Estimated by a model fitted to DFT

[ML-predicted HSE06] monoclinic hafnium oxide in P2_1/c, no. 14, Ca–Li defect pair (Ca_Hf–Li_Hf) (remark: shallow levels aren't counted): (−1/−2) double acceptor level above the valence band = 1.58 eV
[surrogate r2SCAN] 4H-silicon carbide in P6_3mc, no. 186, migration of the Zn_Si–V_Si pair, 4- charge state: migration barrier = 3.39 eV